Output of a DFT surrogate for possibly hypothetical materials (not calculations).

orthorhombic MgLi2SiSe4 (Pmn21, orthorhombic) by ML-r2SCAN+rVV10 → bulk modulus 38.3 GPa
cubic Rh2MgSi (Fm-3m, cubic) by ML-r2SCAN → bulk modulus 202 GPa
cubic Y9CaTe3C5 (Pm-3m, cubic) by ML-r2SCAN+rVV10 → bulk modulus 91 GPa
cubic AlLaCaSiO6 (F-43m, cubic) by ML-r2SCAN → bulk modulus 223 GPa
tetragonal GaTlAl4Sb6 (P4/n, tetragonal) by ML-r2SCAN+rVV10 → bulk modulus 45.9 GPa
tetragonal In9Ta5Nb2 (I4/mmm, tetragonal) by ML-r2SCAN → bulk modulus 123 GPa
tetragonal Co4TiSc3 (P4/mmm, tetragonal) by ML-r2SCAN → bulk modulus 115 GPa
LiSc2Ir (R3m) by ML-r2SCAN+rVV10 → bulk modulus 72 GPa